Estimated by a model fitted to DFT

Within estimated r2SCAN+rVV10, Pm-3m NdCd(100) covered by I4/mcm Nb5Ge3(110) is found to have a work of separation W_sep of 2.97 J m⁻².